Calculated results with some random noise added

formula	system	method	result
AlN	Zn–H defect pair (Zn(Al)–H(i))	approximate HSE06	transition level above valence band (+1/0) 0.04 eV
Si	B–F defect pair (B(Si)–F(i))	approximate HSE06	binding energy (positive if they attract) (Fermi level at the conduction band's bottom) 0.02 eV
ZnO	Cl–S defect pair (Cl(O)–S(O))	approximate HSE06	binding energy (positive if they attract) (Fermi level at mid-gap) 0.34 eV
GaN	S–H defect pair (S(N)–H(i))	approximate HSE06	binding energy (positive if they attract) (S_N(+1) + H_i(-1) → S_N–H_i(0)) 0.9 eV